Surrogate-model predictions

## monoclinic HfO2, Sn on Hf's site next to interstitial N
estimated HSE06 results
remark: shallow levels aren't counted
transition level below conduction band (+3/+2): 4.5 eV

## monoclinic ZrO2, 1NN complex of the Ti-on-Zr substitution with the Ti-on-Zr substitution
ML-HSE06 results
remark: shallow levels aren't counted
depth of the 0/-1 level below the CBM: 1.53 eV

## zinc-blende BAs, Cl_As-Na_i pair
ML-predicted HSE06 results
remark: shallow levels aren't counted
+3/+2 thermodynamic level below the CBM: 1.76 eV